Rough figures, taken from calculations and perturbed at random

Task: estimate the approximate hybrid DFT (HSE06) result for interstitial Fe paired with Au on a lattice site in diamond cubic silicon (space group Fd-3m).
Answer: complex binding energy (Au_Si′ + Fe_i^{•} ⇌ (Au_Si–Fe_i)^{×}, energy cost of separating the pair) 1.12 eV

Q: What does approximate hybrid DFT (HSE06) give for P on S's site next to interstitial H in 2H-MoS2 (space group P63/mmc)?
A: The complex binding energy (E_F at midgap, energy cost of separating the pair) is 1.03 eV.